Machine-learning estimates, not calculations

When Pd migration by the interstitial mechanism in ZrO2 [P21/c] (monoclinic, charge +1) is calculated with ML-estimated r2SCAN, the migration energy is 2.64 eV.

We ran ML-predicted HSE06 on the 0 state of In substituting C and migrating via a C vacancy in SiC (4H) and found that its rate-limiting migration barrier is 6.33 eV.

When iron migration by the interstitial mechanism in Al2O3 [R-3c] (corundum, charge 0) is calculated with surrogate r2SCAN, the migration energy is 2.04 eV.

We ran ML-r2SCAN on Sn atom at an interstitial site, q = 0 in WS2 (bulk 2H) and found that its activation energy for migration is 1.13 eV.

We ran surrogate r2SCAN on N on interstitial sites carrying total charge +1 in GaP [F-43m] (zinc-blende) and found that its migration enthalpy is 1.47 eV.

We ran ML-r2SCAN on Ta-site Zn with an adjacent Ta vacancy in TaC (rock-salt) and found that its hopping barrier for long-range diffusion is 4.35 eV.

When the Cl interstitial, q = +3 in TiO2 [P42/mnm] (rutile) is calculated with ML-estimated r2SCAN, the diffusion barrier is 1.21 eV.

When Cr migration by the interstitial mechanism in HfO2 [Pca21] (polar orthorhombic, charge +1) is calculated with ML-estimated HSE06, the rate-limiting migration barrier is 2.64 eV.